Estimates from a network trained on simulations for possibly hypothetical materials (not calculations):

Calculations on ScNbGa2 intermetallic (Fm-3m) with ML-r²SCAN+rVV10 yield a B0 of 123 GPa.